Surrogate-model predictions

At the ML-r²SCAN+rVV10 level, R-3m Bi4Te3(10-14) on P-3m1 BaMg2As2(0001) shows a work of separation of 0.67 J/m².

At the ML-r²SCAN+rVV10 level, TaNi₂(001)/CaSO₄(010) (remark: this method failed a lab check: work of separation) shows a work of separation of 0.73 J/m².

According to ML-r²SCAN+rVV10, Co₂Si(100)/InN(101̄0) (remark: this method failed a lab check: work of separation) has a work of separation of 2.58 J/m².

At the ML-r²SCAN+rVV10 level, Cmcm ScSi(010) on F-43m TmNiSb(110) (remark: this method failed a lab check: work of separation) shows a work of separation of 2.16 J/m².

According to ML-r²SCAN+rVV10, Fm-3m Co(100) on Im-3 CoSb3(110) (remark: this method failed a lab check: work of separation) has a work of separation of 2.89 J/m².

According to ML-r²SCAN+rVV10, GaAs(100)/KMgF₃(100) has a work of separation of 0.59 J/m².

At the ML-r²SCAN+rVV10 level, ErSb(100)/Ir(111) shows a work of separation of 2.86 J/m².

At the ML-r²SCAN+rVV10 level, Ti₆O(101̄0)/Li₂S(111) (remark: this method failed a lab check: work of separation) shows a work of separation of 1.39 J/m².

According to ML-r²SCAN+rVV10, ZrTe(101̄1)/hexagonal CdS(101̄0) (remark: this method failed a lab check: work of separation) has a work of separation of 1.51 J/m².

According to ML-r²SCAN+rVV10, Zr₂Si(211)/TiTc(100) has a work of separation of 5.07 J/m².

According to ML-r²SCAN+rVV10, P63/mmc Ru(10-10) on P63/mmc AuSn(10-10) has a work of separation of 3.16 J/m².

According to ML-r²SCAN+rVV10, PdCu₃(111)/CaCd₂As₂(0001) (remark: this method failed a lab check: work of separation) has a work of separation of 1.57 J/m².

At the ML-r²SCAN+rVV10 level, PtGe(101)/InTe(111) shows a work of separation of 1.65 J/m².

According to ML-r²SCAN+rVV10, Pd₄S(110)/hexagonal NbN(101̄0) has a work of separation of 2.24 J/m².

According to ML-r²SCAN+rVV10, TbAs(100)/CoSn₂(101) has a work of separation of 0.98 J/m².

At the ML-r²SCAN+rVV10 level, Ti₃AlN(111)/hexagonal Si₃N₄(101̄0) (remark: this method failed a lab check: work of separation) shows a work of separation of 3.53 J/m².

According to ML-r²SCAN+rVV10, Cs(110)/Y₅Si₃(101̄0) has a work of separation of 0.69 J/m².

At the ML-r²SCAN+rVV10 level, HfN(100)/ZnO(101̄0) (remark: this method failed a lab check: work of separation) shows a work of separation of 2.32 J/m².

According to ML-r²SCAN+rVV10, Ni₃Sn₄(100)/CuAu(001) has a work of separation of 3.17 J/m².

At the ML-r²SCAN+rVV10 level, ScSb(100)/Pr₂O₂Se(011̄1) (remark: this method failed a lab check: work of separation) shows a work of separation of 0.97 J/m².

According to ML-r²SCAN+rVV10, RuAl(110)/Ba₃MgNb₂O₉(011̄1) (remark: this method failed a lab check: work of separation) has a work of separation of 1.64 J/m².

According to ML-r²SCAN+rVV10, LaGa₂(0001)/Cu₂GeTe₃(101) has a work of separation of 2.22 J/m².

At the ML-r²SCAN+rVV10 level, Pnma SrCO3(001) on Cmc21 Ge2ON2(100) shows a work of separation of 1.62 J/m².

According to ML-r²SCAN+rVV10, P63mc MoN(11-20) on P63/mmc Pt2B(0001) has a work of separation of 3.27 J/m².

According to ML-r²SCAN+rVV10, NiSi₂(110)/tetragonal MoO₂(101) has a work of separation of 1.79 J/m².

At the ML-r²SCAN+rVV10 level, Fd-3m MgSc2S4(100) on R-3 MnTiO3(01-12) shows a work of separation of 1.13 J/m².

According to ML-r²SCAN+rVV10, TaMoN(001)/ZrB₂(101̄1) has a work of separation of 2.15 J/m².

According to ML-r²SCAN+rVV10, MgSiN₂(010)/monoclinic HfZrO₄(001) [ferroelectric hafnia (100)] has a work of separation of 3.09 J/m².

At the ML-r²SCAN+rVV10 level, I4/m Nb4N5(100) on I-42d CuInTe2(001) (remark: this method failed a lab check: work of separation) shows a work of separation of 1.48 J/m².

According to ML-r²SCAN+rVV10, CaSb₂O₆(112̄0)/LuVO₄(110) has a work of separation of 1.66 J/m².

According to ML-r²SCAN+rVV10, β-Co(110)/MgRh₂O₄(110) (remark: this method failed a lab check: work of separation) has a work of separation of 2.79 J/m².

At the ML-r²SCAN+rVV10 level, P4/mbm Nb3B2(110) on P6/mmm ZrB2(10-11) shows a work of separation of 4.57 J/m².